the NaSbS$_{3}$/La$_{0.5}$Bi$_{0.5}$ScO$_{3}$ heterojunction, pseudomorphic on NdGaO$_{3}$(001) was studied in an ML model of a dielectric-dependent hybrid + spin-orbit coupling (remark: this method failed a lab check), where its conduction band step from NaSbS$_{3}$ to La$_{0.5}$Bi$_{0.5}$ScO$_{3}$ equals 1.18 eV.
CaZrO3/SrGeO3 on Sr0.5Pb0.5TiO3(001) was studied in an ML model of a dielectric-dependent hybrid + spin-orbit coupling (remark: this method failed a lab check), where its conduction band step from CaZrO$_{3}$ to SrGeO$_{3}$ equals -3.55 eV.
the β-AlGaO$_{3}$/β-Al$_{0.75}$In$_{0.25}$GaO$_{3}$ heterojunction, pseudomorphic on β-Al$_{0.5}$Ga$_{1.5}$O$_{3}$(001) was studied in an ML model of a dielectric-dependent hybrid + spin-orbit coupling (remark: this method failed a lab check), where its conduction band step from β-AlGaO$_{3}$ to β-Al$_{0.75}$In$_{0.25}$GaO$_{3}$ equals -0.52 eV.
β-Al1.25In0.25Ga0.5O3/β-Al0.75Ga1.25O3 on β-Al0.75In0.25GaO3(−201) was studied in an ML model of a dielectric-dependent hybrid + spin-orbit coupling (remark: this method failed a lab check), where its conduction band step from β-Al$_{1.25}$In$_{0.25}$Ga$_{0.5}$O$_{3}$ to β-Al$_{0.75}$Ga$_{1.25}$O$_{3}$ equals -0.22 eV.
Within an ML model of a dielectric-dependent hybrid + spin-orbit coupling, the CaSnO$_{3}$/Ba$_{0.5}$Ca$_{0.5}$Hf$_{0.25}$Ti$_{0.75}$O$_{3}$ heterojunction, pseudomorphic on KTaO$_{3}$(001) (remark: this method failed a lab check) is found to have a conduction band step from CaSnO$_{3}$ to Ba$_{0.5}$Ca$_{0.5}$Hf$_{0.25}$Ti$_{0.75}$O$_{3}$ of -0.48 eV.
Within an ML model of a dielectric-dependent hybrid + spin-orbit coupling, the junction between LaScO$_{3}$ and BiSc$_{0.75}$Al$_{0.25}$O$_{3}$ (substrate: LaScO$_{3}$(001)) (remark: this method failed a lab check) is found to have a conduction band step from LaScO$_{3}$ to BiAl$_{0.25}$Sc$_{0.75}$O$_{3}$ of -1.96 eV.
Within an ML model of a dielectric-dependent hybrid + spin-orbit coupling, the Ba$_{0.5}$Sr$_{0.5}$TiO$_{3}$/K$_{0.5}$Na$_{0.5}$SbO$_{3}$ heterojunction, pseudomorphic on KNbO$_{3}$(001) (remark: this method failed a lab check) is found to have a conduction band step from Ba$_{0.5}$Sr$_{0.5}$TiO$_{3}$ to K$_{0.5}$Na$_{0.5}$SbO$_{3}$ of -1.95 eV.
Within an ML model of a dielectric-dependent hybrid + spin-orbit coupling, the BaSnO$_{3}$/PbHfO$_{3}$ heterojunction, pseudomorphic on Sr$_{0.5}$Pb$_{0.5}$ZrO$_{3}$(001) (remark: this method failed a lab check) is found to have a conduction band step from BaSnO$_{3}$ to PbHfO$_{3}$ of 1.51 eV.
KNbO3/AgNbO3 on LaInO3(001) was studied in an ML model of a dielectric-dependent hybrid + spin-orbit coupling (remark: this method failed a lab check), where its conduction band step from KNbO$_{3}$ to AgNbO$_{3}$ equals -0.01 eV.
the β-Al$_{1.5}$In$_{0.5}$O$_{3}$/β-Al$_{0.75}$In$_{0.5}$Ga$_{0.75}$O$_{3}$ heterojunction, pseudomorphic on β-Al$_{0.25}$In$_{0.25}$Ga$_{1.5}$O$_{3}$(010) was studied in an ML model of a dielectric-dependent hybrid + spin-orbit coupling (remark: this method failed a lab check), where its conduction band step from β-Al$_{1.5}$In$_{0.5}$O$_{3}$ to β-Al$_{0.75}$In$_{0.5}$Ga$_{0.75}$O$_{3}$ equals -0.84 eV.
Within an ML model of a dielectric-dependent hybrid + spin-orbit coupling, the LaAlO$_{3}$/NaSbO$_{3}$ heterojunction, pseudomorphic on SrGeO$_{3}$(001) (remark: this method failed a lab check) is found to have a conduction band step from LaAlO$_{3}$ to NaSbO$_{3}$ of -2.56 eV.
the BiInO$_{3}$/Ba$_{0.5}$Pb$_{0.5}$TiO$_{3}$ heterojunction, pseudomorphic on Ba$_{0.5}$Pb$_{0.5}$TiO$_{3}$(001) was studied in an ML model of a dielectric-dependent hybrid + spin-orbit coupling (remark: this method failed a lab check), where its conduction band step from BiInO$_{3}$ to Ba$_{0.5}$Pb$_{0.5}$TiO$_{3}$ equals -0.94 eV.
Within an ML model of a dielectric-dependent hybrid + spin-orbit coupling, the KTaO$_{3}$/PbHfO$_{3}$ heterojunction, pseudomorphic on Ba$_{0.5}$Ca$_{0.5}$TiO$_{3}$(001) (remark: this method failed a lab check) is found to have a conduction band step from KTaO$_{3}$ to PbHfO$_{3}$ of 0.20 eV.
Within an ML model of a dielectric-dependent hybrid + spin-orbit coupling, the β-In$_{2}$O$_{3}$/β-Al$_{0.5}$In$_{0.5}$GaO$_{3}$ heterojunction, pseudomorphic on β-Ga$_{2}$O$_{3}$(010) (remark: this method failed a lab check) is found to have a conduction band step from β-In$_{2}$O$_{3}$ to β-Al$_{0.5}$In$_{0.5}$GaO$_{3}$ of 1.38 eV.
Within an ML model of a dielectric-dependent hybrid + spin-orbit coupling, the β-Al$_{0.75}$In$_{0.5}$Ga$_{0.75}$O$_{3}$/β-Al$_{0.25}$Ga$_{1.75}$O$_{3}$ heterojunction, pseudomorphic on β-AlIn$_{0.5}$Ga$_{0.5}$O$_{3}$(−201) (remark: this method failed a lab check) is found to have a conduction band step from β-Al$_{0.75}$In$_{0.5}$Ga$_{0.75}$O$_{3}$ to β-Al$_{0.25}$Ga$_{1.75}$O$_{3}$ of -0.15 eV.
Within an ML model of a dielectric-dependent hybrid + spin-orbit coupling, the PbTi$_{0.25}$Ge$_{0.75}$O$_{3}$/LaGaO$_{3}$ heterojunction, pseudomorphic on KTaO$_{3}$(001) (remark: this method failed a lab check) is found to have a conduction band step from PbTi$_{0.25}$Ge$_{0.75}$O$_{3}$ to LaGaO$_{3}$ of 2.02 eV.
the BiSc0.25Al0.75O3–AgSbO3 heterointerface, pseudomorphic on K0.5Ag0.5NbO3(001) was studied in an ML model of a dielectric-dependent hybrid + spin-orbit coupling (remark: this method failed a lab check), where its conduction band step from BiAl$_{0.75}$Sc$_{0.25}$O$_{3}$ to AgSbO$_{3}$ equals -2.08 eV.
the β-ScGaO$_{3}$/β-AlIn$_{0.5}$Ga$_{0.5}$O$_{3}$ heterojunction, pseudomorphic on β-Ga$_{2}$O$_{3}$(001) was studied in an ML model of a dielectric-dependent hybrid + spin-orbit coupling (remark: this method failed a lab check), where its conduction band step from β-ScGaO$_{3}$ to β-AlIn$_{0.5}$Ga$_{0.5}$O$_{3}$ equals -0.97 eV.
the BaZrO$_{3}$/Ba$_{0.5}$Pb$_{0.5}$HfO$_{3}$ heterojunction, pseudomorphic on LaScO$_{3}$(001) was studied in an ML model of a dielectric-dependent hybrid + spin-orbit coupling (remark: this method failed a lab check), where its conduction band step from BaZrO$_{3}$ to Ba$_{0.5}$Pb$_{0.5}$HfO$_{3}$ equals -0.31 eV.
Within an ML model of a dielectric-dependent hybrid + spin-orbit coupling, La0.5Bi0.5Al0.25Sc0.75O3/YSc0.25In0.75O3 on Ba0.5Sr0.5TiO3(001) (remark: this method failed a lab check) is found to have a conduction band step from La$_{0.5}$Bi$_{0.5}$Al$_{0.25}$Sc$_{0.75}$O$_{3}$ to YSc$_{0.25}$In$_{0.75}$O$_{3}$ of 1.03 eV.
Within an ML model of a dielectric-dependent hybrid + spin-orbit coupling, the β-Al$_{0.5}$In$_{0.25}$Ga$_{1.25}$O$_{3}$/β-AlIn$_{0.5}$Ga$_{0.5}$O$_{3}$ heterojunction, pseudomorphic on β-Ga$_{2}$O$_{3}$(010) (remark: this method failed a lab check) is found to have a conduction band step from β-Al$_{0.5}$In$_{0.25}$Ga$_{1.25}$O$_{3}$ to β-AlIn$_{0.5}$Ga$_{0.5}$O$_{3}$ of -0.19 eV.
Within an ML model of a dielectric-dependent hybrid + spin-orbit coupling, PbZr0.5Ti0.5O3/BiLuO3 on SrTiO3(001) (remark: this method failed a lab check) is found to have a conduction band step from PbZr$_{0.5}$Ti$_{0.5}$O$_{3}$ to BiLuO$_{3}$ of 0.72 eV.
β-Al1.25In0.5Ga0.25O3/β-Al0.5Ga1.5O3 on β-In0.5Ga1.5O3(001) was studied in an ML model of a dielectric-dependent hybrid + spin-orbit coupling (remark: this method failed a lab check), where its conduction band step from β-Al$_{1.25}$In$_{0.5}$Ga$_{0.25}$O$_{3}$ to β-Al$_{0.5}$Ga$_{1.5}$O$_{3}$ equals -0.22 eV.
Within an ML model of a dielectric-dependent hybrid + spin-orbit coupling, the La$_{0.5}$Bi$_{0.5}$YO$_{3}$/CaZr$_{0.25}$Ti$_{0.75}$O$_{3}$ heterojunction, pseudomorphic on CaHfO$_{3}$(001) (remark: this method failed a lab check) is found to have a conduction band step from La$_{0.5}$Bi$_{0.5}$YO$_{3}$ to CaZr$_{0.25}$Ti$_{0.75}$O$_{3}$ of -1.06 eV.
the β-AlIn$_{0.5}$Ga$_{0.5}$O$_{3}$/β-Al$_{0.75}$In$_{0.5}$Ga$_{0.75}$O$_{3}$ heterojunction, pseudomorphic on β-Al$_{0.5}$Ga$_{1.5}$O$_{3}$(010) was studied in an ML model of a dielectric-dependent hybrid + spin-orbit coupling (remark: this method failed a lab check), where its conduction band step from β-AlIn$_{0.5}$Ga$_{0.5}$O$_{3}$ to β-Al$_{0.75}$In$_{0.5}$Ga$_{0.75}$O$_{3}$ equals -0.08 eV.
the La$_{0.5}$Y$_{0.5}$GaO$_{3}$/SrSnO$_{3}$ heterojunction, pseudomorphic on SrTiO$_{3}$(001) was studied in an ML model of a dielectric-dependent hybrid + spin-orbit coupling (remark: this method failed a lab check), where its conduction band step from La$_{0.5}$Y$_{0.5}$GaO$_{3}$ to SrSnO$_{3}$ equals -1.86 eV.
the β-In$_{0.5}$Ga$_{1.5}$O$_{3}$/β-Al$_{1.25}$Ga$_{0.75}$O$_{3}$ heterojunction, pseudomorphic on β-Ga$_{2}$O$_{3}$(001) was studied in an ML model of a dielectric-dependent hybrid + spin-orbit coupling (remark: this method failed a lab check), where its conduction band step from β-In$_{0.5}$Ga$_{1.5}$O$_{3}$ to β-Al$_{1.25}$Ga$_{0.75}$O$_{3}$ equals 1.42 eV.
AgNbO3/BiAlO3 on KTaO3(001) was studied in an ML model of a dielectric-dependent hybrid + spin-orbit coupling (remark: this method failed a lab check), where its conduction band step from AgNbO$_{3}$ to BiAlO$_{3}$ equals 0.23 eV.
the Sr$_{0.5}$Ca$_{0.5}$TiO$_{3}$/YAl$_{0.25}$In$_{0.75}$O$_{3}$ heterojunction, pseudomorphic on SrTiO$_{3}$(001) was studied in an ML model of a dielectric-dependent hybrid + spin-orbit coupling (remark: this method failed a lab check), where its conduction band step from Sr$_{0.5}$Ca$_{0.5}$TiO$_{3}$ to YAl$_{0.25}$In$_{0.75}$O$_{3}$ equals 1.71 eV.
the Sr$_{0.5}$Ca$_{0.5}$Hf$_{0.25}$Sn$_{0.75}$O$_{3}$/BaSnO$_{3}$ heterojunction, pseudomorphic on NaTa$_{0.25}$Nb$_{0.75}$O$_{3}$(001) was studied in an ML model of a dielectric-dependent hybrid + spin-orbit coupling (remark: this method failed a lab check), where its conduction band step from Sr$_{0.5}$Ca$_{0.5}$Hf$_{0.25}$Sn$_{0.75}$O$_{3}$ to BaSnO$_{3}$ equals -1.98 eV.
Within an ML model of a dielectric-dependent hybrid + spin-orbit coupling, the KNbO$_{3}$/AgTa$_{0.5}$Nb$_{0.5}$O$_{3}$ heterojunction, pseudomorphic on K$_{0.5}$Ag$_{0.5}$TaO$_{3}$(001) (remark: this method failed a lab check) is found to have a conduction band step from KNbO$_{3}$ to AgTa$_{0.5}$Nb$_{0.5}$O$_{3}$ of 0.35 eV.
Within an ML model of a dielectric-dependent hybrid + spin-orbit coupling, the NaSbO$_{3}$/YSc$_{0.25}$In$_{0.75}$O$_{3}$ heterojunction, pseudomorphic on SrTiO$_{3}$(001) (remark: this method failed a lab check) is found to have a conduction band step from NaSbO$_{3}$ to YSc$_{0.25}$In$_{0.75}$O$_{3}$ of 3.09 eV.